These calculated values have been blurred a little, so none is exact.

The barrier to long-range migration in three dimensions for vacancy-mediated Ge diffusion on the B sublattice in zinc-blende BAs (q = -2), according to approximate r2SCAN meta-GGA, is 3.96 eV.
With exchange and correlation described by approximate HSE06 hybrid DFT, the barrier to long-range migration in three dimensions for interstitial La (La_i) diffusion in zinc-blende ZnS (q = +3) is 0.55 eV.
When interstitial vanadium diffusion in ordered zinc-blende SiGe (q = +2, unpaired electrons: 3) is treated with approximate r2SCAN meta-GGA, the barrier to long-range migration in three dimensions is 1.64 eV.
The approximate r2SCAN meta-GGA data give the ΔE_m for migration in the (0 0 1) plane for interstitial Pd (Pd_i) diffusion in aluminum nitride AlN (q = 0) as about 1.1 eV.
We report the approximate HSE06 hybrid DFT barrier to long-range migration in three dimensions for interstitial He (He_i) diffusion in zinc telluride ZnTe (q = 0) as 0.11 eV.
Note on interstitial Ru (Ru_i) diffusion in α-quartz GeO2 (q = +2, unpaired electrons: 2) (remark: If the spin changes on the way, to 4 unpaired electrons, the barrier in r2SCAN could be as low as 0.44 eV; If the spin changes on the way, to 4 unpaired electrons, the barrier in HSE06 could be as low as 0.42 eV): E_mig along [0 0 1] with approximate r2SCAN meta-GGA is about 0.19 eV.
Method: approximate HSE06 hybrid DFT; property: barrier to long-range migration in three dimensions; structure: Si migration by the vacancy mechanism in C (Fd-3m, diamond-cubic, on C's site, paired with a vacancy of C, charge -2); value: about 7.7 eV.
Approximate r2SCAN meta-GGA barrier to long-range migration in three dimensions for Ca migration by the interstitial mechanism in GaP (F-43m, zinc-blende, charge +2): about 1.22 eV.
We consider interstitial F (F_i) diffusion in rhombohedral LiTaO3 (q = +1) (remark: The r2SCAN search in 80 sites also met a path whose top is at only about 2.2 eV; At the highest saddle the closed shell isn't the lowest electronic state), for which the approximate r2SCAN meta-GGA barrier to long-range migration in three dimensions is 2.25 eV.
Based on approximate r2SCAN meta-GGA, the barrier to long-range migration in three dimensions for interstitial Fe (Fe_i) diffusion in Ge (q = +1, unpaired electrons: 3) (remark: The search reached its limit of time before it had tried every likely hop, so a lower path is likelier than usual) is estimated at 0.3 eV.
For reference, the approximate r2SCAN meta-GGA E_mig along [1 0 0] for interstitial H (H_i) diffusion in polar orthorhombic HfO2 (q = -1) is about 0.9 eV.
Modelling interstitial Ti (Ti_i) diffusion in β-Si3N4 (q = +2, unpaired electrons: 2) with approximate HSE06 hybrid DFT, one finds that the E_mig along [0 0 1] is about 0.99 eV.
This section concerns interstitial As (As_i) diffusion in bixbyite In2O3 (q = +3), whose barrier to long-range migration in three dimensions in approximate HSE06 hybrid DFT is about 1.34 eV.
